# Estimates from a network trained on simulations for possibly hypothetical materials

ML-r2SCAN+rVV10 run on Sr2BiI (R-3m, rhombohedral) finished: splitting of the top two valence bands = 0.001 eV
ML-r2SCAN+rVV10 run on C9H5Cl2NO (P2/c, monoclinic) finished: splitting of the top two valence bands = 0.002 eV
ML-DFT-r2SCAN run on Cs4HfO4 (P2/m) finished: splitting of the top two valence bands = 0.000 eV
ML-r2SCAN+rVV10 run on GaCrSe3 (Cmc21, orthorhombic) finished: splitting of the top two valence bands = 0.055 eV
ML-DFT-r2SCAN run on Fr2TlRhF6 (Fm-3m, cubic) finished: splitting of the top two valence bands = 0.000 eV
ML-r2SCAN+rVV10 run on Cs2GeN2 (Ibam, orthorhombic) finished: splitting of the top two valence bands = 0.336 eV
ML-r2SCAN+rVV10 run on Pt2SiS6 (C2/m, monoclinic) finished: splitting of the top two valence bands = 0.207 eV
ML-r2SCAN+rVV10 run on C5H6ClPtNO3 (Cc, monoclinic) finished: splitting of the top two valence bands = 0.010 eV
ML-DFT-r2SCAN run on Cs3Pb2NbO6 (P1) finished: splitting of the top two valence bands = 0.353 eV
ML-DFT-r2SCAN run on KRb2GaO3 (Cmce) finished: splitting of the top two valence bands = 0.003 eV
ML-r2SCAN+rVV10 run on FrCd4AsP2 (R-3m, rhombohedral) finished: splitting of the top two valence bands = 0.000 eV
ML-r2SCAN+rVV10 run on Na2Cu2PdBr6 (C2/m, monoclinic) finished: splitting of the top two valence bands = 0.042 eV
ML-DFT-r2SCAN run on K3La(IO3)6 (P-1, triclinic) finished: splitting of the top two valence bands = 0.012 eV
ML-r2SCAN+rVV10 run on Hg14H20N6CoO4 (P-1) finished: splitting of the top two valence bands = 0.149 eV
ML-DFT-r2SCAN run on Cs3Pb2TaO6 (P-1) finished: splitting of the top two valence bands = 0.110 eV
ML-r2SCAN+rVV10 run on AgAlBr2F2 (Pc, monoclinic) finished: splitting of the top two valence bands = 0.069 eV
ML-DFT-r2SCAN run on Cs2SrS2 (C2/m, monoclinic) finished: splitting of the top two valence bands = 0.020 eV
ML-DFT-r2SCAN run on Mg2Te3O11 (Cm, monoclinic) finished: splitting of the top two valence bands = 0.188 eV
ML-r2SCAN+rVV10 run on Zn2HOAt (C2/m, monoclinic) finished: splitting of the top two valence bands = 0.142 eV
ML-DFT-r2SCAN run on Sr4CaSO10 (R3m, rhombohedral) finished: splitting of the top two valence bands = 0.014 eV
ML-r2SCAN+rVV10 run on NaGaHfCl6 (P-31c) finished: splitting of the top two valence bands = 0.201 eV
ML-r2SCAN+rVV10 run on K2Zr2RuI6Br4Cl2 (P-1) finished: splitting of the top two valence bands = 0.073 eV
ML-r2SCAN+rVV10 run on CaZn2Sn2Pb3S8 (P3121, trigonal) finished: splitting of the top two valence bands = 0.287 eV
ML-DFT-r2SCAN run on Mg2O(SeO4) (C2/m, monoclinic) finished: splitting of the top two valence bands = 0.289 eV